Estimated by a model fitted to DFT

ML-DFT-HSE06 run on ordered Hf0.5Zr0.5O2 (Pc), nearest-neighbor Sr_Zr–As_Hf pair, chemically ordered alloy (remark: shallow levels aren't counted) finished: E(-/3-) - E_VBM = 3.8 eV